Machine-learning estimates, not calculations

compound	theory	remark	work of separation [J/m2]
cubic ZnS(110)/orthorhombic Rb₂PtS₂(001) junction	surrogate r2SCAN+rVV10	-	0.33
cubic NbC(100)/hexagonal PtSn(10-11) junction	surrogate r2SCAN+rVV10	-	2.15
Fd-3m HfMo2(100) on Pmc21 AlGaN2(100) [wurtzite (11-20)]	surrogate r2SCAN+rVV10	this method failed a lab check: work of separation	3.61
R-3m Cs2O(10-14) on P-4m2 CdZnTe2(001) [zincblende (100)]	surrogate r2SCAN+rVV10	-	0.39
cubic PtAl(100)/tetragonal MoSi₂(001) junction	surrogate r2SCAN+rVV10	-	2.72
cubic SrTiO₃(110)/orthorhombic V₂MoO₈(010) junction	surrogate r2SCAN+rVV10	-	2.04
cubic LaTe(100)/cubic Si(110) junction	surrogate r2SCAN+rVV10	this method failed a lab check: work of separation	1.68
P2/c ScNbO4(010) on F-43m BeSe(110)	surrogate r2SCAN+rVV10	-	0.9
orthorhombic Fe₃Al₂Si₄(010)/cubic RbH(110) junction	surrogate r2SCAN+rVV10	this method failed a lab check: work of separation	0.94
tetragonal Rb₂HgO₂(001)/orthorhombic Sr₂Sn(001) junction	surrogate r2SCAN+rVV10	-	0.53
tetragonal Ir₃Si(110)/hexagonal Ta₂GaC(0001) junction	surrogate r2SCAN+rVV10	-	6.85
tetragonal CaZnF₄(101)/cubic CaF₂(111) junction	surrogate r2SCAN+rVV10	-	0.74
tetragonal NbAs(101)/hexagonal Ta₂AlC(0001) junction	surrogate r2SCAN+rVV10	-	4.14
cubic Cu₃Au(110)/tetragonal Rb₂CaH₄(001) junction	surrogate r2SCAN+rVV10	this method failed a lab check: work of separation	0.88
tetragonal SrS₂(001)/tetragonal CaO₂(001) junction	surrogate r2SCAN+rVV10	-	0.32
cubic PaAs(100)/orthorhombic AlO₂H(100) junction	surrogate r2SCAN+rVV10	this method failed a lab check: work of separation	0.6
tetragonal NbGa₃(001)/orthorhombic Cu₂SnTe₃(101) junction	surrogate r2SCAN+rVV10	-	1.43
P63/m Nb3Se4(10-10) on P4132 Mo3Al2C(110)	surrogate r2SCAN+rVV10	-	2.32
trigonal PtS₂(0001)/monoclinic SrBiO₃(011) junction	surrogate r2SCAN+rVV10	-	0.38
rhombohedral NaInSe₂(01-12)/tetragonal TeO₂(100) junction	surrogate r2SCAN+rVV10	-	0.36
cubic Ni₃Si(110)/trigonal CaMg₂N₂(10-11) junction	surrogate r2SCAN+rVV10	this method failed a lab check: work of separation	2.4
Al3Sc(111) on SrO(110) (rock salt structure)	surrogate r2SCAN+rVV10	this method failed a lab check: a work of adhesion's change between two substrates	1.68
cubic ThN(100)/cubic MgO(100) junction	surrogate r2SCAN+rVV10	this method failed a lab check: work of separation	0.62
R3m Sb2TeSe2(0001) on Pca21 HfO2(100)	surrogate r2SCAN+rVV10	-	0.33
hexagonal V₂GaC(0001)/cubic LaZn(111) junction	surrogate r2SCAN+rVV10	-	3.04
cubic RhSi(111)/cubic GaN(111)A junction	surrogate r2SCAN+rVV10	this method failed a lab check: work of separation	4.44
hexagonal Be(0001)/tetragonal Nb₅Se₄(110) junction	surrogate r2SCAN+rVV10	-	1.39
hexagonal WN(10-10)/rhombohedral In₆WO₁₂(11-20) junction	surrogate r2SCAN+rVV10	this method failed a lab check: work of separation	1.15
TiSi₂(021) [Cmcm]/hexagonal Pt₂Si₃(0001) junction	surrogate r2SCAN+rVV10	-	2.63
cubic Co₂FeAl(100)/hexagonal V₂AlC(0001) junction	surrogate r2SCAN+rVV10	-	5.17
cubic Rh(110)/cubic Ba₃SnO(100) junction	surrogate r2SCAN+rVV10	-	2.74
P63/mmc Co(10-11) on P-43m Cu3NbSe4(110)	surrogate r2SCAN+rVV10	this method failed a lab check: work of separation	1.65